Estimated by a model fitted to DFT

ML-predicted DFT-HSE06 run on baddeleyite-type HfO2, P–H complex (P_O–H_i) (remark: shallow levels aren't counted) finished: trap level Et − Ev (8+/6+) = 0.85 eV